Machine-learning estimates, not calculations

With ML-predicted r²SCAN+rVV10, we obtain for a film of hexagonal SrPd5 (0001) on cubic HoMg (110) a W_sep of 4.06 J/m².